Estimated by a model fitted to DFT

α-quartz germania, C_i diffusion, charge state -2
functional: surrogate r²SCAN
migration barrier: 1.75 eV

ordered zincblende Si0.5Ge0.5, Pd_i diffusion, charge state +1
functional: estimated r²SCAN
migration barrier: 0.29 eV

θ-aluminum oxide, Mn_i diffusion, charge state +3
functional: ML-predicted r²SCAN
migration barrier: 0.92 eV

3C-silicon carbide, diffusion of the N_Si-V_Si complex, charge state -1
functional: estimated r²SCAN
migration barrier: 5.81 eV

BeO [P63mc], C migration by the vacancy mechanism, wurtzite, on O's site, paired with a vacancy of O, charge 0
functional: ML-estimated r²SCAN
migration barrier: 4.32 eV

ZnO (zinc(II) oxide), In_i diffusion, charge state +3
functional: ML-predicted HSE
migration barrier: 1.17 eV

hexagonal boron nitride, I_i diffusion, charge state +1
functional: estimated r²SCAN
migration barrier: 0.23 eV

HfO2 [P21/c], Re migration by the interstitial mechanism, monoclinic, charge +1
functional: estimated HSE
migration barrier: 3.23 eV